Estimated by a model fitted to DFT

surrogate HSE06 run on m-HfO2, Li at an interstitial site with interstitial F as its nearest neighbour finished: neutral-state association energy = 4.83 eV
estimated HSE06 run on α-quartz SiO2, Ge_Si-Li_i pair finished: complex binding energy, Ge_Si(0) + Li_i(-1) → Ge_Si–Li_i(-1) = 2.65 eV
ML-estimated HSE06 run on zinc-blende CdTe [F-43m], H_i interstitial beside S replacing a Te atom finished: binding energy of the -1 complex = 0.42 eV
ML-predicted HSE06 run on wurtzite AlN, 1NN complex of substitutional Ga on the Al site with a single As atom replacing N finished: neutral complex dissociation energy = 0.14 eV
ML-HSE06 run on zinc-blende AlAs [F-43m], Cr_i defect directly beside substitutional Zn on the Al site finished: binding energy, neutral complex from neutral partners = 2.02 eV
surrogate HSE06 run on bixbyite Y2O3, nearest-neighbor pair of an iron interstitial and hafnium substituting for yttrium finished: energy gain upon Hf_Y(+1) + Fe_i(+1) → Hf_Y–Fe_i(+2) = -0.16 eV
ML-estimated HSE06 run on zinc-blende SiGe [F-43m], one O atom in an interstitial position paired with Ge on the Si sublattice at nearest-neighbour distance, an ordered alloy finished: binding energy with the Fermi level at mid-gap = 0.06 eV
ML-predicted HSE06 run on wurtzite BeO, complex of an interstitial Cu atom and Te occupying one O site at nearest-neighbour separation finished: binding energy for E_F pinned at the conduction band's bottom = 0.46 eV
estimated HSE06 run on zinc-blende BN, Re on the B sublattice next to the B monovacancy finished: complex binding energy for total charge +1 = 3.13 eV
ML-estimated HSE06 run on diamond (C), carbon vacancy beside a Ge_C substitution finished: binding energy (positive if they attract) (Fermi level at the conduction band's bottom) = 8.46 eV
ML-predicted HSE06 run on zinc-blende ZnS [F-43m], Ca atom occupying a Zn site next to Hf on the Zn site finished: binding energy of the complex formed via Ca_Zn(0) + Hf_Zn(0) → Ca_Zn–Hf_Zn(0) = 0.16 eV
ML-estimated HSE06 run on 2H-WSe2, one Ba atom in place of a host W atom and P on the Se sublattice side by side finished: binding energy of the 0 complex = 0.94 eV
surrogate HSE06 run on α-SnO, boron atom occupying a tin site paired with silicon replacing a tin atom finished: binding energy (positive if they attract) (B_Sn(-1) + Si_Sn(0) → B_Sn–Si_Sn(-1)) = 0.08 eV
estimated HSE06 run on bixbyite In2O3, N_O substitutional defect next to one Be atom in place of a host In atom finished: binding energy (positive if they attract) (Fermi level at the conduction band's bottom) = -0.41 eV
ML-predicted HSE06 run on wurtzite GaN, C on N's site next to interstitial C finished: binding energy for E_F pinned at the conduction band's bottom = 0.61 eV
ML-estimated HSE06 run on orthorhombic Si2N2O, Ge on Si's site next to Ge on Si's site finished: complex binding energy, Ge_Si(0) + Ge_Si(0) → Ge_Si–Ge_Si(0) = 0.04 eV